Machine-learning estimates, not calculations

Ru2Si (001) (Pnma) on V (100) (Im-3m) was studied in surrogate r2SCAN+rVV10, where its work of separation W_sep equals 4.99 J/m^2.
Rh (100) (Fm-3m) on Zr3Si (110) (P42/n) was studied in surrogate r2SCAN+rVV10, where its work of separation W_sep equals 5.76 J/m^2.
Within surrogate r2SCAN+rVV10, ZrSe2 (0001) (P-3m1) on Bi2O2S (110) (Pnnm) is found to have a work of separation W_sep of 0.34 J/m^2.
Within surrogate r2SCAN+rVV10, P63/mmc Be(0001) on C2/m NbSb2(20-1) is found to have a work of separation W_sep of 1.45 J/m^2.